Estimates for ideal, clean interfaces

face-centered cubic Rh(111) on monoclinic HgCdO2(11-1)
functional: surrogate r²SCAN+rVV10
remark: this method failed a lab check: work of separation
work of separation per unit area: 1.72 J m-2

tetragonal NbAs(101) on monoclinic Ni3Sn4(001)
functional: surrogate r²SCAN+rVV10
work of separation per unit area: 2.19 J m-2

orthorhombic TaNi3(001) on tetragonal YB4(110)
functional: surrogate r²SCAN+rVV10
work of separation per unit area: 4.03 J m-2

tetragonal TiH2(101) on orthorhombic Ag2BaSnSe4(010)
functional: surrogate r²SCAN+rVV10
remark: this method failed a lab check: work of separation
work of separation per unit area: 0.9 J m-2

Fe(110) on Li3PO4(010) (lithiophosphate structure)
functional: surrogate r²SCAN+rVV10
remark: this method failed a lab check: a work of adhesion's change between two substrates
interface separation energy: 0.81 J m-2

tetragonal Nb5Si3(100) on t-HfO2(001)
functional: surrogate r²SCAN+rVV10
remark: this method failed a lab check: work of separation
work of separation per unit area: 2.07 J m-2

cubic Ni3Ge(111) on rhombohedral RbPrSe2(0001)
functional: surrogate r²SCAN+rVV10
remark: this method failed a lab check: work of separation
work of separation per unit area: 0.5 J m-2

Pm-3n V3Sb(100) on I-4 ZnAl2Se4(100)
functional: surrogate r²SCAN+rVV10
remark: this method failed a lab check: work of separation
work of separation per unit area: 1.56 J m-2

I4/mmm NbGa3(101) on P-62m Pt2Ge(11-21)
functional: surrogate r²SCAN+rVV10
work of separation per unit area: 3.12 J m-2

rhombohedral NaLuS2(10-14) on tetragonal K2PdCl4(111)
functional: surrogate r²SCAN+rVV10
work of separation per unit area: 0.4 J m-2

tetragonal V3B2(100) on tetragonal Pt3Ge(112)
functional: surrogate r²SCAN+rVV10
work of separation per unit area: 5.16 J m-2

cubic NbC(100) on tetragonal Si3Ge(110) [diamond structure (100)]
functional: surrogate r²SCAN+rVV10
remark: this method failed a lab check: work of separation
work of separation per unit area: 1.39 J m-2